ML estimates for possibly hypothetical materials

ML-HSE06 predicts that MnSc$_{16}$Ge$_{15}$O$_{56}$ (R$\bar{3}$m, no. 166) has a predicted energy band gap of 4.22 eV.